Properties predicted by machine learning for real and hypothetical materials.

In5Ta3O15 (C2/c), (111) surface | ML-DFT-r2SCAN | ionization energy 7.00 eV